Values estimated by a neural network for real and hypothetical materials (not first-principles results).

| Crystal | Symmetry | Method | Total DOS at the Fermi energy [per eV per atom] |
|---|---|---|---|
| monoclinic CaMn3Zn2 intermetallic | C2/m, No. 12 | ML-r²SCAN | 0.545 |
| hexagonal Ca6Zn2Pt2Au intermetallic | P-6m2, No. 187 | ML-r²SCAN | 0.528 |
| hexagonal Sc6Al3Sn2PtAu3 | P-62m, No. 189 | ML-r²SCAN | 0.490 |
| hexagonal Mg15Mn intermetallic | P-6m2, No. 187 | ML-r²SCAN | 0.382 |
| rhombohedral CaBiFe2Zn6 intermetallic | R3, No. 146 | ML-r²SCAN+U | 0.346 |
| tetragonal Ta3Ti6Ge2BiIrC2 | P4mm, No. 99 | ML-r²SCAN | 0.556 |
| MgPt2 | I4/mmm | ML-r²SCAN | 0.450 |
| hexagonal CaGa6Zn6 intermetallic | P6/mmm, No. 191 | ML-r²SCAN | 0.294 |